Machine-learning estimates, not calculations

Task: estimate the estimated r2SCAN+rVV10 result for Ti₆O(0001) on top of zirconium dodecaboride (111).
Answer: interface separation energy 8.53 J m⁻²

Task: estimate the estimated r2SCAN+rVV10 result for F-43m GaN(110) on P-3m1 SnS2(0001).
Answer: interface separation energy 0.39 J m⁻²

Task: estimate the estimated r2SCAN+rVV10 result for cobalt monogermanide (100) on top of zinc diphosphide (001) (remark: this method failed a lab check: work of separation).
Answer: interface separation energy 1.68 J m⁻²

Q: What does estimated r2SCAN+rVV10 give for TiTc(100) on top of KLaTe₂(0001) (remark: this method failed a lab check: work of separation)?
A: The interface separation energy is 0.39 J m⁻².